# Surrogate-model predictions for real and hypothetical materials

an ML model of a dielectric-dependent hybrid with spin–orbit coupling run on strontium germanate/silver antimonate interface on LaScO3(001) (remark: this method failed a lab check) finished: valence band offset ΔE_v (positive if lower in AgSbO3) = -0.4 eV
an ML model of a dielectric-dependent hybrid with spin–orbit coupling run on NaTaxSb1−xO3 (x = 0.5)/potassium niobate interface on LaScO3(001) (remark: this method failed a lab check) finished: valence band offset ΔE_v (positive if lower in KNbO3) = -0.5 eV
an ML model of a dielectric-dependent hybrid with spin–orbit coupling run on β-(AlxGa1−x)2O3 (x = 0.375)/β-AlxIn1−xGaO3 (x = 0.75) interface on β-Al1.5In0.25Ga0.25O3(001) (remark: this method failed a lab check) finished: valence band offset ΔE_v (positive if lower in β-Al0.75In0.25GaO3) = -0.1 eV
an ML model of a dielectric-dependent hybrid with spin–orbit coupling run on PbSnxTi1−xO3 (x = 0.75)/KTaxNb1−xO3 (x = 0.5) interface on KTaO3(001) (remark: this method failed a lab check) finished: valence band offset ΔE_v (positive if lower in KTa0.5Nb0.5O3) = 0.7 eV